formula, symmetry, functional, result
Ti3CBi, Pm-3m, "ML-r2SCAN, quasi-harmonic to first order", average linear CTE at 300 K (r2SCAN) 8.5 10⁻⁶/K
Ca2FeC4, Ibam, ML-r²SCAN, average linear thermal expansion coefficient at 300 K 9.1 10⁻⁶/K
TiV2, P6222, ML-r²SCAN, average linear thermal expansion coefficient at 300 K 8.1 10⁻⁶/K
SrNi4Mo7C4, Cmc21, "ML-r2SCAN, quasi-harmonic to first order", average linear CTE at 300 K (r2SCAN) 6.9 10⁻⁶/K
Zr3PbC, Cmcm, "ML-r2SCAN, quasi-harmonic to first order", average linear CTE at 300 K (r2SCAN) 7.4 10⁻⁶/K
LaMgScTiO6, Imm2, "ML-r2SCAN, quasi-harmonic to first order", average linear CTE at 300 K (r2SCAN) 8.8 10⁻⁶/K
K9Nb3Ag2O13, P1, ML-r²SCAN, average linear thermal expansion coefficient at 300 K 19.4 10⁻⁶/K
YTa3As2, Fmm2, "ML-r2SCAN, quasi-harmonic to first order", average linear CTE at 300 K (r2SCAN) 7.4 10⁻⁶/K
ordered K4.5Na1.5LiOs2O11, P-1, ML-r2SCAN+rVV10, average linear thermal expansion coefficient at 300 K 23.7 10⁻⁶/K
Zn2In2Fe2TcOs, R3m, ML-r²SCAN, average linear thermal expansion coefficient at 300 K 12.3 10⁻⁶/K
MnZr, P4/mmm, ML-r²SCAN, average linear thermal expansion coefficient at 300 K 10.7 10⁻⁶/K
LiNi5, P6/mmm, "ML-r2SCAN, quasi-harmonic to first order", average linear CTE at 300 K (r2SCAN) 12.9 10⁻⁶/K